Estimates for ideal, clean interfaces

estimated r2SCAN+rVV10 predicts that an orthorhombic VB(010)/hexagonal TiSe(10-10) junction has a work of separation per unit area of 2.93 J/m2.
estimated r2SCAN+rVV10 gives a cubic BaF2(111)/α-SrTa2O6(100) junction a work of separation per unit area of 0.74 J/m2.